Ni(111) on B-ended W2B(001) (CuAl2 structure) by ML-r2SCAN+rVV10 (remark: this method failed a lab check) -> work of separation 4.68 J/m²
InGaP₂ (001) with a MgEr overlayer by ML-DFT-r2SCAN -> interface energy -2.05 J/m²
4H-SiC (0001) with an Y₂C overlayer by ML-r2SCAN with HSE06 band edges (remark: this method failed a lab check) -> electron barrier 1.44 eV
α-Li₂O, lithium-site magnesium (Mg_{Li}) by ML-DD-RSH-CAM (remark: further charges may be stable) -> transition level above valence band (+1/0) 8.19 eV